Properties predicted by machine learning for possibly hypothetical materials (not calculations)

crystal & space group & functional & G [GPa] \\
\hline
ordered BeHg$_{0.25}$Cd$_{0.5}$Zn$_{0.25}$Sb$_{4}$ & P1 & ML-r2SCAN+rVV10 & 24.8 \\